Surrogate-model predictions

| Compound | Symmetry | System | Functional | Remark | Result |
|---|---|---|---|---|---|
| alpha-SnO | P4/nmm | Re on Sn's site next to Y on Sn's site | ML-estimated hybrid DFT (HSE06) | shallow levels aren't counted | trap level Et − Ev (3+/2+) 0.11 eV |
| wurtzite AlN | P63mc | As on N's site next to C on N's site | surrogate hybrid DFT (HSE06) | shallow levels aren't counted | trap level Et − Ev (2+/1+) 1.09 eV |
| rutile tin(IV) oxide | P4₂/mnm, no. 136 | (N_O + N_O) complex | ML-predicted hybrid DFT (HSE06) | shallow levels aren't counted | trap level Et − Ev (2+/0) 1.85 eV |
| zinc-blende SiGe | F-43m | vanadium (V, which isn't a vacancy) on Si's site next to interstitial Ni, an ordered alloy | ML-estimated hybrid DFT (HSE06) | shallow levels aren't counted | trap level Et − Ev (1+/0) 0.14 eV |
| monoclinic HfO2 | P21/c | In on Hf's site next to Te on O's site | ML-predicted hybrid DFT (HSE06) | shallow levels aren't counted | trap level Et − Ev (1-/2-) 5.68 eV |
| beta-Ga2O3 | C2/m | N on O's site next to Si on O's site | surrogate hybrid DFT (HSE06) | shallow levels aren't counted | trap level Et − Ev (1+/1-) 3.07 eV |
| hexagonal boron nitride | - | (Na_B + C_N) complex | estimated hybrid DFT (HSE06) | shallow levels aren't counted | trap level Et − Ev (2+/1+) 0.99 eV |
| beta-trisilicon tetranitride | - | (Y_Si + C_Si) complex | surrogate hybrid DFT (HSE06) | shallow levels aren't counted | trap level Et − Ev (1-/2-) 4.5 eV |